Surrogate-model predictions

1. Pm-3m YB6(111) on P-6m2 NbN(10-10): estimated r²SCAN+rVV10 separation work 1.94 J m⁻²
2. Bi<sub>12</sub>SiO<sub>20</sub>(110) (I23) with a PdGa(110) (P2<sub>1</sub>3) overlayer: estimated r²SCAN+rVV10 (remark: this method failed a lab check: work of separation) separation work 1.31 J m⁻²
3. ZnWO<sub>4</sub>(010) (P2/c) with a TeO<sub>2</sub>(100) (P4<sub>1</sub>2<sub>1</sub>2) overlayer: estimated r²SCAN+rVV10 separation work 0.41 J m⁻²
4. TiS<sub>3</sub>(101) (P2<sub>1</sub>/m) with a TbN(100) (Fm-3m) overlayer: estimated r²SCAN+rVV10 separation work 0.91 J m⁻²
5. Cu<sub>3</sub>Au(111) in contact with ZnF<sub>2</sub>(100): estimated r²SCAN+rVV10 (remark: this method has passed no lab check, and failed one on pairs that react) ideal work of separation (W<sub>sep</sub>) 0.6 J m⁻²
6. SiTe<sub>2</sub>(0001) (P-3m1) with a TbMg(110) (Pm-3m) overlayer: estimated r²SCAN+rVV10 separation work 2.09 J m⁻²
7. CuGaS<sub>2</sub>(110) (I-42d) with a GeSe(001) (Pnma) overlayer: estimated r²SCAN+rVV10 separation work 0.49 J m⁻²
8. CuBSe<sub>2</sub>(101) (I-42d) with a SrCu<sub>2</sub>O<sub>2</sub>(101) (I4<sub>1</sub>/amd) overlayer: estimated r²SCAN+rVV10 separation work 1.34 J m⁻²
9. HoTl(100) (Pm-3m) with a NdGa<sub>2</sub>(0001) (P6/mmm) overlayer: estimated r²SCAN+rVV10 separation work 2.64 J m⁻²
10. TaRu(101) (P4/mmm) with a LiGa(100) (Fd-3m) overlayer: estimated r²SCAN+rVV10 separation work 2.81 J m⁻²
11. NiSi<sub>3</sub>P<sub>4</sub>(100) (I-42m) with a NaN<sub>3</sub>(11-20) (R-3m) overlayer: estimated r²SCAN+rVV10 separation work 0.2 J m⁻²
12. P-3m1 NiTe2(0001) on F-43m ZnSe(111)A: estimated r²SCAN+rVV10 (remark: this method failed a lab check: work of separation) separation work 0.47 J m⁻²